Estimates, from a fitted model

For each compound: ML-estimated band gap [eV]; ML-estimated tensile modulus [GPa]; ML-estimated θ_D [kelvin]
Cd1.42P2Zn1.58 = 1.00 76 270
Nd4Ti4Pt2PbO18 = 2.49 170 400
Ti0.28Sn0.72O2 = 3.55 267 600
Dy0.8Al3.2C3 = 1.21 273 670
Rb4HgBr6 = 3.65 15.4 110
MoO1.7F1.3 = 1.29 88 340
CrNd2I2O11 = 2.80 72 290
Tl3SbSe3 = 1.26 17.3 110
CsBi3Se0.1S4.9 = 1.03 40.6 170
LiAsH4NO3Cl = 5.03 27.8 310
KGd0.94Tm0.06S2 = 3.74 67 280
Rb4Ag9Sb4Au2S14 = 1.85 26.0 150
Mg0.72Fe2Ni0.28O4 = 1.97 186 580
Sr12As13Ga6Sb = 0.85 68 250
MnIrBr6 = 1.40 20.5 130
TbP2YO8 = 7.95 156 510
Nd4TiSe4O4 = 0.41 97 280
MgCu2GeSe4 = 1.61 63 260
La10V4O25 = 2.10 118 370
Eu3P7O21 = 3.97 81 390
Ca2MgSi2TeO10 = 5.24 151 560
Na2Zn0.3Cd0.7Si2Se6 = 2.78 31.4 190
CdIn4As4Te = 0.42 61 220
Mo0.2W0.8S2 = 2.08 103 270